SbPS(001) slab (space group Pnma, no. 62), from the bulk band edges; ML-r²SCAN; ionization potential (IP): 5.07 eV
Ba4AsO2(11-26) slab (space group R-3m, no. 166); ML-r²SCAN; workfunction: 2.26 eV